Properties predicted by machine learning for materials that may not exist (not first-principles results)

With ML-r²SCAN+rVV10 with HSE06 band edges, we obtain for the Re(10-10)–SnSe monolayer interface (remark: this method failed a lab check) an electron barrier of 0.55 eV.

With ML-r²SCAN+rVV10 with HSE06 band edges, we obtain for the Ti(0001)–arsenene monolayer interface (remark: this method failed a lab check) an electron barrier of 1.14 eV.

With ML-r²SCAN+rVV10 with HSE06 band edges, we obtain for the PtTe2–Bi2Te3 monolayer interface (remark: this method failed a lab check) an electron barrier of -0.56 eV.

Calculations on the PtTe2–WSSe monolayer (Se side down) interface with ML-r²SCAN+rVV10 with HSE06 band edges (remark: this method failed a lab check) yield an electron barrier of 1.04 eV.

With ML-r²SCAN+rVV10 with HSE06 band edges, we obtain for the TaSe2–MoSe2 monolayer interface (remark: this method failed a lab check) an electron barrier of 1.58 eV.

With ML-r²SCAN+rVV10 with HSE06 band edges, we obtain for the AuAl2(111)–PdSe2 monolayer interface (remark: this method failed a lab check) an electron barrier of 0.93 eV.

Calculations on the Sb(0001)–Sb2Te3 monolayer interface with ML-r²SCAN+rVV10 with HSE06 band edges (remark: this method failed a lab check) yield an electron barrier of -0.22 eV.

With ML-r²SCAN+rVV10 with HSE06 band edges, we obtain for the Mo(110)–ZrS2 monolayer interface (remark: this method failed a lab check) an electron barrier of 0.55 eV.

Calculations on the TiTe2–BiOI monolayer interface with ML-r²SCAN+rVV10 with HSE06 band edges (remark: this method failed a lab check) yield an electron barrier of 0.18 eV.

Calculations on the NbSe2–PtSe2 monolayer interface with ML-r²SCAN+rVV10 with HSE06 band edges (remark: this method failed a lab check) yield an electron barrier of 1.34 eV.

With ML-r²SCAN+rVV10 with HSE06 band edges, we obtain for monolayer PdSe2 on graphite (remark: this method failed a lab check) an electron barrier of 0.99 eV.

With ML-r²SCAN+rVV10 with HSE06 band edges, we obtain for the Cd(0001)–Bi2Se3 monolayer interface (remark: this method failed a lab check) an electron barrier of -0.87 eV.

Calculations on the In(001)–PdSe2 monolayer interface with ML-r²SCAN+rVV10 with HSE06 band edges (remark: this method failed a lab check) yield an electron barrier of 0.65 eV.

Calculations on the Pt(111)–MoTe2 monolayer interface with ML-r²SCAN+rVV10 with HSE06 band edges (remark: this method failed a lab check) yield an electron barrier of 0.85 eV.

Calculations on the Cr(110)–MoSi2N4 monolayer interface with ML-r²SCAN+rVV10 with HSE06 band edges (remark: this method failed a lab check) yield an electron barrier of 0.02 eV.

Calculations on monolayer BiOI on NbSe2 with ML-r²SCAN+rVV10 with HSE06 band edges (remark: this method failed a lab check) yield an electron barrier of 0.89 eV.

With ML-r²SCAN+rVV10 with HSE06 band edges, we obtain for the TiTe2–GaTe monolayer interface (remark: this method failed a lab check) an electron barrier of 1.33 eV.

Calculations on monolayer Bi2Te3 on TiN(100) with ML-r²SCAN+rVV10 with HSE06 band edges (remark: this method failed a lab check) yield an electron barrier of -0.89 eV.

Calculations on the Zn(0001)–MoS2 monolayer interface with ML-r²SCAN+rVV10 with HSE06 band edges (remark: this method failed a lab check) yield an electron barrier of 0.37 eV.

With ML-r²SCAN+rVV10 with HSE06 band edges, we obtain for the Ag(110)–ZrS2 monolayer interface (remark: this method failed a lab check) an electron barrier of 0.29 eV.

With ML-r²SCAN+rVV10 with HSE06 band edges, we obtain for the Nb2CS2–GaSe monolayer interface (remark: this method failed a lab check) an electron barrier of 2.23 eV.

Calculations on the Ru(10-10)–PtSe2 monolayer interface with ML-r²SCAN+rVV10 with HSE06 band edges (remark: this method failed a lab check) yield an electron barrier of 1.32 eV.

Calculations on the Fe(100)–WS2 monolayer interface with ML-r²SCAN+rVV10 with HSE06 band edges (remark: this method failed a lab check) yield an electron barrier of 0.49 eV.

With ML-r²SCAN+rVV10 with HSE06 band edges, we obtain for the Rh(110)–MoS2 monolayer interface (remark: this method failed a lab check) an electron barrier of 0.85 eV.

With ML-r²SCAN+rVV10 with HSE06 band edges, we obtain for monolayer PdSe2 on Os(0001) (remark: this method failed a lab check) an electron barrier of 1.10 eV.

With ML-r²SCAN+rVV10 with HSE06 band edges, we obtain for the AuAl2(111)–α-In2Se3 monolayer (tetrahedral In down) interface (remark: this method failed a lab check) an electron barrier of 0.15 eV.

With ML-r²SCAN+rVV10 with HSE06 band edges, we obtain for the Cu(110)–MoS2 monolayer interface (remark: this method failed a lab check) an electron barrier of 0.49 eV.

With ML-r²SCAN+rVV10 with HSE06 band edges, we obtain for monolayer MoSSe (Se side down) on Al(111) (remark: this method failed a lab check) an electron barrier of 0.68 eV.

With ML-r²SCAN+rVV10 with HSE06 band edges, we obtain for the RuAl(110)–SnSe2 monolayer interface (remark: this method failed a lab check) an electron barrier of 0.35 eV.

Calculations on the IrTe2–WSe2 monolayer interface with ML-r²SCAN+rVV10 with HSE06 band edges (remark: this method failed a lab check) yield an electron barrier of 1.24 eV.

Calculations on the ZrN(100)–WSi2N4 monolayer interface with ML-r²SCAN+rVV10 with HSE06 band edges (remark: this method failed a lab check) yield an electron barrier of -0.05 eV.